compound	space group	system	functional	remark	result
RhTe2 on InGaP2(001)	-	-	ML-r²SCAN with HSE06 band edges	this method failed a lab check	electron barrier 1.04 eV
VN	I41md	-	ML-DFT (r2SCAN)	without LO-TO splitting	top optical phonon 667 cm-1
monolayer PtTe2 on Au(111)	-	-	ML-r²SCAN+rVV10 with HSE06 band edges	this method failed a lab check	electron barrier 0.74 eV
Cd5(SH)2S3BrF	Cm	-	ML-HSE06+D3	-	estimated band gap 2.48 eV
Pb(100)/monolayer GaS junction	-	-	ML-r²SCAN+rVV10	-	unrelaxed work of separation 0.25 J/m²
Sc2TaZr2Br	P-3m1	-	ML-DFT (r2SCAN)	-	estimated band gap 0.00 eV
a-SiC:H (37 at.% Si, 52 at.% C and 11 at.% H, ρ = 2.522 g/cm³)	-	-	ML-r²SCAN+rVV10	a learned potential made the glass	formation energy 0.23 eV/atom
I4/mcm TiSb2(110) on C2/m Ga2O3(100)	-	-	ML-r²SCAN+rVV10 with HSE06 band edges	this method failed a lab check	electron barrier 0.38 eV
La2Ni3 on InP(110)	-	-	ML-r²SCAN with HSE06 band edges	this method failed a lab check	electron barrier 0.20 eV
Y4MgRu3	P4/mmm	-	ML-DFT (r2SCAN)	-	energy of formation -0.27 eV/atom
CdCu2SiSe3S	P-1	-	ML-DFT (r2SCAN)	-	mean lattice thermal conductivity with one isotope of each element at 300 K by the Boltzmann equation in r2SCAN 2.40 W/(m K)
PbTiO3–AgTa0.5Sb0.5O3 heterointerface, (001) orientation, at the in-plane lattice constant of SrSnO3	-	-	an ML model of a dielectric-dependent hybrid + SOC	this method failed a lab check	electron barrier from the first layer into the second 0.57 eV
HgMg3Te4	Pmn21	neutral Te vacancy, in the tellurium-rich limit	ML-r²SCAN+rVV10	-	defect formation energy 2.41 eV
NbBO4	Fm-3m	-	ML-hybrid DFT (HSE06)	-	electronic permittivity 4.82
amorphous Li53Te47 oxide	-	-	ML-r²SCAN+rVV10	a learned potential made the glass	formation energy -1.61 eV/atom
Si2Se3	R-3	-	ML-r²SCAN+rVV10	-	estimated band gap 2.52 eV